Machine-learning estimates, not calculations

RuAl(110) on GeO2(110) (rutile structure); ML-predicted r2SCAN+rVV10 (remark: this method failed a lab check: a work of adhesion's change between two substrates); work of separation: 1.65 J/m²
cubic ZrN(100) deposited on tetragonal Y₂Ge₂O₇(001); ML-predicted r2SCAN+rVV10 (remark: this method failed a lab check: work of separation); work of separation: 1.79 J/m²
I4/mmm WSi2(110) on P63/mcm Hf5Al3N(0001); ML-predicted r2SCAN+rVV10; work of separation: 3.84 J/m²
Ta(110) on Al-ended V2AlC(0001) (211 MAX structure); ML-predicted r2SCAN+rVV10 (remark: this method has passed no lab check, and failed one on pairs that react); work of separation: 4 J/m²
Pmmn Cu3Al(100) on Pnma TiSi(110); ML-predicted r2SCAN+rVV10; work of separation: 2.55 J/m²
CuAu(101) on SiO2(100) (rutile structure); ML-predicted r2SCAN+rVV10 (remark: this method failed a lab check: a work of adhesion's change between two substrates); work of separation: 0.44 J/m²
Al(001) on La2SiO5(100) (X1 oxyorthosilicate structure); ML-predicted r2SCAN+rVV10 (remark: this method failed a lab check: a work of adhesion's change between two substrates); work of separation: 0.92 J/m²
Ce(001) on CoSi2(111) (fluorite structure); ML-predicted r2SCAN+rVV10 (remark: this method has passed no lab check, and failed one on pairs that react); work of separation: 3.7 J/m²
hexagonal VB₂(10-12) deposited on H-phase Ti₂AlN(0001); ML-predicted r2SCAN+rVV10; work of separation: 5.19 J/m²
monoclinic BaBiO₃(001) deposited on orthorhombic InS(101); ML-predicted r2SCAN+rVV10; work of separation: 0.87 J/m²
cubic Yb(100) deposited on NaCl-type PaAs(100); ML-predicted r2SCAN+rVV10; work of separation: 1.48 J/m²
rhombohedral RbLaO₂(10-14) deposited on tetragonal Si₃Ge(112) [diamond structure (110)]; ML-predicted r2SCAN+rVV10; work of separation: 0.77 J/m²